# Neural-network predictions (not simulated directly)

formula & space group & functional & remark & result \\
\hline
amorphous Si51Na33Ti16 oxide & - & ML-r²SCAN & a learned potential made the glass & static k value 6.97 \\
Be$_{6}$GeO$_{7}$ & R-3, #148 & ML-HSE & - & high-frequency dielectric constant 3.44 \\